Estimated by a model fitted to DFT

According to ML-predicted r²SCAN+rVV10, Pnnm InS(100) on P4/nmm SmSF(001) has a separation work of 0.36 J m-2.
At the ML-predicted r²SCAN+rVV10 level, Pbcn W2C(010) on C2/c ZnSiO3(110) (remark: this method failed a lab check: work of separation) shows a separation work of 2.19 J m-2.